Estimates for ideal, clean interfaces

Q: What does ML-estimated r²SCAN+rVV10 give for rhombohedral Sb2Te2Se (0001) covered by rhombohedral KSmS2 (0001)?
A: The interfacial work of separation is 0.26 J/m².

Task: estimate the ML-estimated r²SCAN+rVV10 result for hexagonal TiB2 (10-12) covered by tetragonal MnGa (001).
Answer: interfacial work of separation 4.61 J/m²

Q: What does ML-estimated r²SCAN+rVV10 give for fcc Al (111) covered by cubic AcH2 (110)?
A: The interfacial work of separation is 1.16 J/m².

Task: estimate the ML-estimated r²SCAN+rVV10 result for L12 CuAu3 (111) covered by hexagonal Ta2GaC (0001).
Answer: interfacial work of separation 4.08 J/m²

Task: estimate the ML-estimated r²SCAN+rVV10 result for cubic InAs (100) covered by chalcopyrite CuAlTe2 (001).
Answer: interfacial work of separation 1.78 J/m²

Q: What does ML-estimated r²SCAN+rVV10 give for Fm-3m La(111) on Cmcm HfGe2(001)?
A: The interfacial work of separation is 2.53 J/m².

Q: What does ML-estimated r²SCAN+rVV10 give for hexagonal K3P (10-10) covered by tetragonal CuAl2 (211) (remark: this method failed a lab check: work of separation)?
A: The interfacial work of separation is 0.89 J/m².

Task: estimate the ML-estimated r²SCAN+rVV10 result for R-3c Zr3O(10-11) on Im-3m Fe(110).
Answer: interfacial work of separation 3.37 J/m²

Task: estimate the ML-estimated r²SCAN+rVV10 result for fcc Au (111) covered by hexagonal Y5Ge3 (0001).
Answer: interfacial work of separation 3.13 J/m²

Task: estimate the ML-estimated r²SCAN+rVV10 result for rhombohedral SrCN2 (01-12) covered by orthorhombic Pb3O4 (100).
Answer: interfacial work of separation 0.7 J/m²

Q: What does ML-estimated r²SCAN+rVV10 give for rhombohedral KSmS2 (10-14) covered by fcc Ni (100) (remark: this method failed a lab check: work of separation)?
A: The interfacial work of separation is 1.59 J/m².

Q: What does ML-estimated r²SCAN+rVV10 give for hexagonal NbN (10-10) covered by fcc Th (111)?
A: The interfacial work of separation is 3.42 J/m².

Task: estimate the ML-estimated r²SCAN+rVV10 result for K(110) on B-ended ReB2(0001) (rhenium diboride structure) (remark: this method has passed no lab check, and failed one on pairs that react).
Answer: interfacial work of separation 1.32 J/m²

Task: estimate the ML-estimated r²SCAN+rVV10 result for orthorhombic SrCaGe (001) covered by cubic HfO2 (111).
Answer: interfacial work of separation 0.95 J/m²

Q: What does ML-estimated r²SCAN+rVV10 give for cubic CaTe (100) covered by orthorhombic PdGe (011) (remark: this method failed a lab check: work of separation)?
A: The interfacial work of separation is 0.64 J/m².

Q: What does ML-estimated r²SCAN+rVV10 give for cubic RbCl (100) covered by orthorhombic Ag2GeS3 (110)?
A: The interfacial work of separation is 0.26 J/m².

Q: What does ML-estimated r²SCAN+rVV10 give for W5Si3 (101) with a Ta (110) overlayer (remark: this method has passed no lab check, and failed one on pairs that react)?
A: The interfacial work of separation is 4.75 J/m².

Q: What does ML-estimated r²SCAN+rVV10 give for P63/mmc Zr(10-10) on I4/mmm HfH2(101)?
A: The interfacial work of separation is 2.88 J/m².

Task: estimate the ML-estimated r²SCAN+rVV10 result for C15 MgCu2 (110) covered by hexagonal Ti3Se4 (10-10).
Answer: interfacial work of separation 1.65 J/m²

Task: estimate the ML-estimated r²SCAN+rVV10 result for Fm-3m Pt(100) on I41/amd WB(001).
Answer: interfacial work of separation 4.8 J/m²

Task: estimate the ML-estimated r²SCAN+rVV10 result for 2H-AgAlO2 (10-10) covered by cubic ZnSe (110).
Answer: interfacial work of separation 0.63 J/m²

Q: What does ML-estimated r²SCAN+rVV10 give for orthorhombic LaRh (111) covered by tetragonal Ti2N (210)?
A: The interfacial work of separation is 2.89 J/m².

Q: What does ML-estimated r²SCAN+rVV10 give for orthorhombic Ru4Si3 (001) covered by trigonal Sc2C (01-11)?
A: The interfacial work of separation is 3.41 J/m².

Task: estimate the ML-estimated r²SCAN+rVV10 result for cubic K2PtCl6 (100) covered by cubic TaN (100) (remark: this method failed a lab check: work of separation).
Answer: interfacial work of separation 0.5 J/m²

Q: What does ML-estimated r²SCAN+rVV10 give for rhombohedral Zr3O (10-11) covered by tetragonal Zr3Si (100)?
A: The interfacial work of separation is 3.72 J/m².

Q: What does ML-estimated r²SCAN+rVV10 give for tetragonal ZnF2 (100) covered by orthorhombic Co2Si (100) (remark: this method failed a lab check: work of separation)?
A: The interfacial work of separation is 1.19 J/m².

Task: estimate the ML-estimated r²SCAN+rVV10 result for MgTiO3 (0001) with an Y (0001) overlayer (remark: this method failed a lab check: a work of adhesion's change between two substrates).
Answer: interfacial work of separation 2.31 J/m²

Q: What does ML-estimated r²SCAN+rVV10 give for cubic CdS (110) covered by rock-salt HoAs (100) (remark: this method failed a lab check: work of separation)?
A: The interfacial work of separation is 0.97 J/m².

Task: estimate the ML-estimated r²SCAN+rVV10 result for hexagonal WSe2 (0001) covered by cubic CoAl (110) (remark: this method failed a lab check: work of separation).
Answer: interfacial work of separation 0.88 J/m²

Task: estimate the ML-estimated r²SCAN+rVV10 result for B2 YAg (110) covered by tetragonal Mo5Ge3 (110).
Answer: interfacial work of separation 2.72 J/m²

Task: estimate the ML-estimated r²SCAN+rVV10 result for orthorhombic CaNb2O4 (010) covered by hexagonal Pt2B (0001) (remark: this method failed a lab check: work of separation).
Answer: interfacial work of separation 1.77 J/m²

Q: What does ML-estimated r²SCAN+rVV10 give for I41md TaAs(001) on Im-3m Li(100)?
A: The interfacial work of separation is 1.45 J/m².